Machine-learning estimates, not calculations

ML-r²SCAN+rVV10 gives a CaZnF4(101)/SrCO3(001) junction a work of separation of 1.14 J/m2. ML-r²SCAN+rVV10 gives Pb(111) on Ta3N5(110) (pseudobrookite structure) (remark: this method failed its lab check) a work of separation of 0.82 J/m2. ML-r²SCAN+rVV10 gives a Bi(01-12)/ZrRh3(111) junction a work of separation of 2.66 J/m2. ML-r²SCAN+rVV10 predicts that a Ti3Se4(10-10)/Nb5Se4(100) junction has a work of separation of 1.56 J/m2. ML-r²SCAN+rVV10 predicts that a Nb3Ge(100)/ScAs(100) junction has a work of separation of 1.97 J/m2. ML-r²SCAN+rVV10 predicts that a CoAl(110)/PdGa(110) junction has a work of separation of 3.23 J/m2. ML-r²SCAN+rVV10 predicts that a SrHCl(001)/HgCdTe2(001) [zincblende (100)] junction has a work of separation of 0.19 J/m2. ML-r²SCAN+rVV10 predicts that a PtCoO2(0001)/V3Sb(110) junction has a work of separation of 7.07 J/m2. ML-r²SCAN+rVV10 gives a Re(10-10)/Ta5B6(010) junction a work of separation of 6.45 J/m2. ML-r²SCAN+rVV10 predicts that a ZrIr3(100)/CuTe(001) junction has a work of separation of 2.25 J/m2. ML-r²SCAN+rVV10 gives an As(0001)/Sr2NBr(0001) junction (remark: this method failed a lab check: work of separation) a work of separation of 0.23 J/m2. ML-r²SCAN+rVV10 gives an AlN(0001)A/MgCl2(0001) junction a work of separation of 0.28 J/m2. ML-r²SCAN+rVV10 gives the Re(0001)/TaB(101) (CrB type) interface (remark: this method has passed no lab check, and failed one on pairs that react) a work of separation of 5.22 J/m2. ML-r²SCAN+rVV10 gives a MgBr2(0001)/rhombohedral GeTe(11-20) junction a work of separation of 0.2 J/m2. ML-r²SCAN+rVV10 predicts that the TiAl(101)/OsO2(101) (rutile type) interface (remark: this method has passed no lab check, and failed one on pairs that react) has a work of separation of 4.78 J/m2. ML-r²SCAN+rVV10 predicts that a Mo(110)/PtSb(10-10) junction has a work of separation of 2.8 J/m2. ML-r²SCAN+rVV10 predicts that Pm-3m YPd3(111) on Fm-3m HoAs(100) has a work of separation of 2 J/m2. ML-r²SCAN+rVV10 predicts that a WB(001)/SrAu2O4(112) junction (remark: this method failed a lab check: work of separation) has a work of separation of 3 J/m2. ML-r²SCAN+rVV10 gives P63/mmc C(0001) on C2/m Nb6C5(11-1) a work of separation of 1.22 J/m2. ML-r²SCAN+rVV10 gives the Ba(110)/LiYF4(112) (scheelite type) interface (remark: this method failed a lab check: a work of adhesion's change between two substrates) a work of separation of 0.48 J/m2. ML-r²SCAN+rVV10 predicts that Im-3m Mo(110) on I-42d ZnCN2(110) (remark: this method failed a lab check: work of separation) has a work of separation of 1.54 J/m2. ML-r²SCAN+rVV10 gives a Ni3Si(111)/LaRh(010) junction a work of separation of 2.68 J/m2. ML-r²SCAN+rVV10 gives the Rh(001)/GeO2(101) (rutile structure) interface (remark: this method failed a lab check: a work of adhesion's change between two substrates) a work of separation of 2.17 J/m2. ML-r²SCAN+rVV10 predicts that a Cr3Si(111)/NbSe2(0001) junction has a work of separation of 2.58 J/m2.